Approximate values from a learned model for known or invented materials:

With ML-r²SCAN+rVV10, we obtain for a stack of two BaSbSe₂F monolayers (remark: this method failed a lab check) a work of separation W_sep of 0.332 J m⁻².